Formula; Functional; Remark; Young's modulus [GPa]
amorphous Y53Bi47 oxide; ML-r²SCAN+rVV10; a learned potential made the glass; 67